Surrogate-model predictions (not simulated directly)

Calculations on a nitrogen interstitial (N_i) in monoclinic Ca4GeN4 [P2_1/c, #14] with ML-r²SCAN with HSE06 band edges (remark: further charges may be stable) yield a transition level above valence band (0/-1) of 1.78 eV.
With ML-HSE06+SOC, we obtain for Al0.5Ga0.5As0.3125P0.6875/Al0.625Ga0.375As0.75Sb0.25 on GaAs(001) (remark: this method failed a lab check) an electron barrier from the first layer into the second of 0.21 eV.